To the reader: each result here is what a machine-learned model estimates the named functional would give, not a calculation or measurement. Some random noise has been added.

Density functional theory with ML-predicted r2SCAN puts the relaxed interfacial work of separation for the TiAl(101)-on-Ti-ended Ti5Si3(0001) (Mn5Si3 structure) interface carrying B at a dose of 8.4e14 cm^-2 (remark: not checked against measurements) at 3.7 J/m2.
With exchange and correlation described by ML-predicted r2SCAN+rVV10, the relaxed separation work for the NiAl(110)/rock salt-type TaN(110) boundary decorated with 7.3e14 Zr atoms per square centimetre (remark: this method has passed no lab check, and failed one on pairs that react) is 3.6 J/m².
Turning to an interface holding Al at 3.3 atoms per nm² between TiN(001) and Mo-ended Mo2B(001) (CuAl2 structure) (remark: not checked against measurements), the ML-predicted r2SCAN relaxed work of separation (impurity left on the energetically preferred surface) amounts to 1.1 J/m².
We consider a layer of Ni(111) on a substrate of Bi2O3(-101) (bismite structure) with a sheet density of 8.3e14 Cr atoms per cm² sandwiched between them (remark: not checked against measurements), for which the ML-predicted r2SCAN impurity-modified work of separation is 2.12 J/m2.
The ML-predicted r2SCAN number for the relaxed work of adhesion of an overlayer of Rh(111) on Ti-ended 312 MAX-type Ti3SiC2(0001) with 14.1 atoms of Cl per square nanometre at the buried interface (remark: not checked against measurements) is 0.7 J/m².
Modelling a layer of Pd(111) on a substrate of TiN(110) (rock salt structure) with an amount of Cr equivalent to 0.23 ML sandwiched between them (remark: this method has passed no lab check, and failed one on pairs that react) with ML-predicted r2SCAN+rVV10, one finds that the relaxed work of separation (cost per unit area of detaching the film, with the impurity on the more favourable face) is 4.03 J/m2.
The work of separation after relaxation obtained with ML-predicted r2SCAN+rVV10 for Pt(111)/A-type sesquioxide-type La2O3(0001) with an amount of B equivalent to 0.69 ML between film and substrate (remark: this method failed a lab check: a work of adhesion's change between two substrates) is about 2.5 J/m2.
If you need the work of separation for the Ni(001)-on-SrO-ended SrTiO3(001) (cubic perovskite structure) interface carrying 0.15 ML of F (remark: not checked against measurements), ML-predicted r2SCAN gives 0.6 J/m².
As for the Mo(110)/tetragonal zirconia-type HfO2(001) junction incorporating P at an areal density of 4.7 nm^-2 (remark: not checked against measurements), the relaxed work of separation (cost per unit area of detaching the film, with the impurity on the more favourable face) with ML-predicted r2SCAN comes out at 0.2 J/m².
[ML-predicted r2SCAN+rVV10] The relaxed work of separation (cost per unit area of detaching the film, with the impurity on the more favourable face) for Ti(0001)/niobium monoxide-type NbO(110) with a sheet density of 1.1e15 H atoms per cm² between film and substrate (remark: this method has passed no lab check, and failed one on pairs that react) is 3.29 J/m2.
Q: What is the ML-predicted r2SCAN+rVV10 relaxed interfacial work of separation for a layer of Na(110) on a substrate of LaAlO3(11-20) (rhombohedral perovskite structure) with 7.4 S atoms per square nanometre sandwiched between them (remark: this method failed a lab check: a work of adhesion's change between two substrates)? A: 0.45 J/m².
At the ML-predicted r2SCAN level, the relaxed interfacial work of separation for Rh(111)/LiF(001) (rock salt structure) with a sheet density of 3.5e14 B atoms per cm² between film and substrate (remark: not checked against measurements) is 0.5 J/m2.
Estimated relaxed adhesion energy (work per area to split the interface, minimized over which surface keeps the impurity) for the Sn(100)/Mo2N(101) (anti-anatase structure) interface after the addition of 2.6 S atoms per square nanometre (remark: this method has passed no lab check, and failed one on pairs that react) (ML-predicted r2SCAN+rVV10): about 1.2 J/m2.
